{"compound": "ζ-Fe2N-type W2C(101)/ferroelectric orthorhombic HfO2(110)", "method": "ML-r²SCAN+rVV10", "remark": "this method failed a lab check", "ideal work of separation [J/m²]": 2.8}